monoclinic Rb3Nb2S11(100) surface (C2/c), from the bulk band edges / ML-HSE06 hybrid DFT / ionization potential: 5.0 eV
hexagonal NaSr4PuSbAsI6 (P6_3/mmc), point defect v(As) / ML-HSE06 hybrid DFT (remark: further charges may be stable) / (1−/0) defect level above the top of the valence band: 1.6 eV
tetragonal Sr3Cd8Ge4(001) surface (I4/mmm) / ML-RPBE / C adsorption energy (RPBE): 3.8 eV
amorphous Si60Ta40 oxide / ML-r2SCAN meta-GGA (remark: a learned potential made the glass) / estimated band gap E_g including band-tail states: 4.1 eV
monoclinic Sr8ZrZn13Ga (C2/m) / ML-r2SCAN meta-GGA / formation energy from the elements: -0.2 eV atom⁻¹
a-SiO2–Ni3Ta interface / ML-r2SCAN meta-GGA (remark: a learned potential made the glass) / unrelaxed work of adhesion: 0.9 J m-2
rhombohedral CdGaAsSe (R3m), point defect As(Se) / ML-DD-RSH-CAM (remark: further charges may be stable) / (0/1+) defect level above the top of the valence band: 0.0 eV
GaAs1−xPx (x = 0.125)/InxAl1−xAs (x = 0.6875) heterojunction, strained to Zn0.625Cd0.375Se (001) / ML-HSE06 + spin-orbit coupling (remark: this method failed a lab check) / VBO (GaAs0.875P0.125 − In0.6875Al0.3125As): 0.1 eV